Surrogate-model predictions

We ran ML-HSE06 on C on Al's site next to I on O's site in α-Al2O3 and found that its binding energy, neutral complex from neutral partners is 5.06 eV. When a nearest-neighbor pair of a Cr atom at an interstitial site and Sc at a Ga site in zinc-blende GaSb (F-43m) is calculated with ML-estimated HSE06, the fixed-charge binding energy (q = 0) is 0.25 eV. When a complex of Mo substituting for Hf and Ta on the Hf sublattice at nearest-neighbour separation in HfO2 (Pca21) is calculated with ML-predicted HSE06, the binding energy (Fermi level at mid-gap) is 0.01 eV. We ran ML-estimated HSE06 on N hopping via vacancies in Y3Al5O12 (Ia-3d) (garnet, on O's site, paired with a vacancy of O, charge +3) and found that its hopping barrier for long-range diffusion is 1.79 eV. We ran ML-estimated HSE06 on scandium at a gallium site next to a sodium interstitial in zinc-blende GaAs and found that its energy gain upon Sc_Ga(0) + Na_i(+1) → Sc_Ga–Na_i(+1) is 0.1 eV. We ran ML-predicted HSE06 on a nearest-neighbor pair of substitutional Zr on the Y sublattice and substitutional Li on the Y sublattice in cubic Y2O3 and found that its pair binding energy at total charge +2 is 0.13 eV. We ran ML-HSE06 on Bi on Si's site next to Sn on Ge's site in zinc-blende SiGe (an ordered alloy) and found that its binding energy (positive if they attract) (between neutral defects) is 0.04 eV. We ran ML-predicted HSE06 on a Cu_Ga substitution paired with Li in place of one Ga atom in wurtzite GaN (P63mc) (remark: shallow levels aren't counted) and found that its ε(-1/-2) − E_V is 1.29 eV. We ran ML-estimated HSE06 on Ga on Te's site next to Hf on Zn's site in zinc-blende ZnTe and found that its binding energy evaluated at mid-gap is 1.16 eV. When a complex of B substituting for C and an In atom occupying a C site in C (Fd-3m) is calculated with ML-HSE06, the binding energy of the neutral pair is 2.79 eV. When the Nb_Si-Ti_Si complex in β-Si3N4 is calculated with ML-HSE06 (remark: shallow levels aren't counted), the ε(-2/-3) measured down from the conduction band edge is 0.15 eV. When a Li_i interstitial beside Re substituting for Sn in litharge-type SnO is calculated with ML-estimated HSE06, the energy lowering upon pairing, Re_Sn(+2) + Li_i(+1) → Re_Sn–Li_i(+3) is -0.4 eV. We ran ML-estimated HSE06 on Si in place of one O atom paired with a Ni_i interstitial in bixbyite In2O3 and found that its binding energy of the complex formed via Si_O(-1) + Ni_i(+1) → Si_O–Ni_i(0) is 1.56 eV. We ran surrogate HSE06 on the 1NN complex of Sn occupying one Ge site with Ti occupying one Ge site in hexagonal GeO2 and found that its binding energy at E_F = the conduction band's bottom is -0.02 eV. When one La atom in place of a host Hf atom next to a single Na atom replacing Hf in HfZrO4 (Pc) (an ordered alloy) is calculated with ML-HSE06 (remark: shallow levels aren't counted), the transition level for +1/0 relative to the VBM is 0.62 eV. When O_F + V_F complex, q = -2 in orthorhombic YF3 is calculated with ML-estimated r2SCAN, the migration barrier is 1.45 eV. When an Al atom occupying a Zn site next to Fe in place of one In atom in crystalline InGaZnO4, with Ga and Zn ordered in rows is calculated with ML-HSE06 (remark: shallow levels aren't counted), the thermodynamic charge transition level (+1/0) from the valence band is 2.21 eV. When Cu on In's site next to Sn on In's site in zinc-blende InP is calculated with estimated HSE06 (remark: shallow levels aren't counted), the +1/0 level, VBM-referenced is 0.01 eV. We ran estimated HSE06 on a vacancy on the Ge sublattice adjacent to the Na_i defect in germanium and found that its binding energy evaluated at the conduction band's bottom is 1.51 eV. We ran estimated HSE06 on Ge occupying one Al site adjacent to In on the Al sublattice in wurtzite AlN (remark: shallow levels aren't counted) and found that its transition level for +1/-1 relative to the VBM is 4.68 eV. We ran ML-HSE06 on a complex of Si at a B site and a Li_i interstitial in zinc-blende BAs (remark: shallow levels aren't counted) and found that its energy of the +2/0 transition below the conduction band bottom is 0.25 eV. When Nb on Ga's site next to interstitial Cl in β-Ga2O3 (C2/m) is calculated with ML-HSE06 (remark: shallow levels aren't counted), the +2/+1 transition level relative to the CBM (downward) is 1.78 eV. When the Cu interstitial in the 0 charge state in WSe2 (P63/mmc) (bulk 2H) is calculated with estimated r2SCAN, the migration barrier is 0.7 eV. When S_Ni + V_Ni complex in NiSi (orthorhombic) is calculated with estimated r2SCAN, the migration barrier is 2.12 eV. When La on Ti's site next to Li on Sr's site in tetragonal SrTiO3 (I4/mcm) is calculated with ML-HSE06 (remark: shallow levels aren't counted), the thermodynamic charge transition level (0/-1) from the valence band is 0.88 eV. We ran ML-estimated r2SCAN on Ga-site Nb with an adjacent Ga vacancy carrying total charge -1 in GaP (zinc-blende) and found that its energy barrier for diffusion (excluding formation) is 2.2 eV. We ran estimated HSE06 on Fe on the Zr site next to a Cu atom at an interstitial site in baddeleyite (ZrO2) and found that its binding energy (positive if they attract) (Fe_Zr(-2) + Cu_i(+1) → Fe_Zr–Cu_i(-1)) is 1.12 eV. When a nearest-neighbor pair of C substituting for Hf and substitutional Be on the Si sublattice in hafnon, HfSiO4 is calculated with estimated HSE06 (remark: shallow levels aren't counted), the transition level above valence band (-2/-4) is 5.5 eV. When a Sn_Si substitution paired with substitutional Ti on the Zr sublattice in ZrSiO4 (I41/amd) is calculated with ML-HSE06 (remark: shallow levels aren't counted), the -2/-3 level, VBM-referenced is 6.05 eV. When vacancy-mediated Pd diffusion in Ag (Fm-3m) (fcc, on Ag's site, paired with a vacancy of Ag) is calculated with estimated r2SCAN, the kinetic barrier to long-range diffusion is 0.73 eV. We ran surrogate HSE06 on a Be atom occupying a Si site next to a vacant Si site in alpha-quartz SiO2 (P3221) and found that its binding energy (positive if they attract) (Fermi level at mid-gap) is 1.24 eV. When the first-neighbour pair formed by the H interstitial and substitutional Co on the C site in beta-SiC is calculated with ML-estimated HSE06, the binding energy (positive if they attract) (Fermi level at the valence band's top) is -0.31 eV.